Estimates for ideal, clean interfaces

Within estimated r2SCAN+rVV10, P41212 Ti5Si4(100)/Im-3m Fe(111) is found to have a W_sep of 4.85 J/m2.